| Crystal | Space group | System | Method | Remark | Result |
|---|---|---|---|---|---|
| NaCl-type lithium iodide (100) with a monoclinic Pt3Si (10-1) overlayer | - | - | ML-r2SCAN+rVV10 with HSE06 band edges | this method failed a lab check | Schottky barrier height for electrons 3.22 eV |
| glassy yttrium silicon magnesium oxynitride (Y0.41Si0.39Mg0.2O0.848N0.498) | - | - | ML-r²SCAN | a learned potential made the glass | estimated Eg including tail states 3.22 eV |
| TaMg2LiN3F | Amm2, #38 | - | ML-HSE06 | - | estimated band gap Eg 1.81 eV |
| Ga2IrRhBa | I-4m2, #119 | - | ML-r²SCAN | - | Drude plasma energy ħΩ_p 2.17 eV |
| Dy2CaSe4 | P2/m, #10 | (20-1) surface plane, from the bulk band edges | ML-r2SCAN+rVV10 | 4f levels left out | IP 5.45 eV |
| Na(110) on Al2O3(01−12) (corundum structure) | - | - | ML-r2SCAN+rVV10 with HSE06 band edges | - | Schottky barrier height for electrons 2.90 eV |
| NbTaLiNaO4 | P-6m2, #187 | - | ML-r²SCAN | - | high-frequency dielectric constant ε∞ (r2SCAN) 7.48 |
| SnBeCu2Se4 | I-4, #82 | Co(Sn) center | ML-r2SCAN with HSE06 band edges | further charges may be stable | ε(0/-) − Ev 0.38 eV |
| Zn3BeSe4 | R3m | - | ML-r2SCAN+rVV10 | without LO-TO splitting | top zone-centre optical mode 517 cm^-1 |
| Nb4MgGe6Te8Se5 | P1, #1 | - | ML-r2SCAN+rVV10 | - | mh* 1.38 mₑ |
| UCuO3Br | Imma, #74 | - | ML-r2SCAN+rVV10 | - | formation enthalpy -2.27 eV/atom |
| Ta4Co5As5 | I-4 | O on As's site | ML-r2SCAN with HSE06 band edges | further charges may be stable | ε(+/0) − Ev 0.71 eV |
| glassy La0.47Sr0.37Hf0.16Ox | - | - | ML-r2SCAN+rVV10 | a learned potential made the glass | mass per unit volume 6.02 g cm⁻³ |
| Cu alloyed with Sn (T = 800 K) | - | - | ML-r²SCAN | - | free energy change per solute atom on segregation from the bulk to grain boundaries -0.60 eV |
| crystalline Zr3WC4 deposited on a-Al2O3 | - | - | ML-r²SCAN | a learned potential made the glass; this method failed a lab check | effective work function 3.83 eV |
| glassy Se0.97In0.03 | - | - | ML-r2SCAN+rVV10 | a learned potential made the glass | Young's modulus 12.3 GPa |